Mg3Zn3As4 (space group Pmma)
functional: ML-DFT (r2SCAN)
shear modulus: 33 GPa

Ag3Te8W4 (space group R-3m, #166)
functional: ML-r2SCAN+rVV10
shear modulus: 27 GPa

Ag3Ga3Pt6Sn10Zn5 (space group Pmn21, #31)
functional: ML-DFT (r2SCAN)
shear modulus: 33 GPa

Co2Cu3O30Pt5Sr10 (space group I4/m, #87)
functional: ML-DFT-PBEsol
shear modulus: 59 GPa